# Neural-network predictions for known or invented materials

Task: estimate the ML-r2SCAN result for the Se–Ir antisite pair in Se₅Ir₂O₁₂ (C2/m) (charge: 0).
Answer: energy to exchange two nearby atoms 2.11 eV

Q: What does ML-r2SCAN with HSE06 band edges give for a Ca monovacancy in CaCrO₄·H₂O (Pbca) (in the growth limit that most favours this defect) (remark: further charges may be stable)?
A: The formation energy with Fermi level in mid gap is 3.31 eV.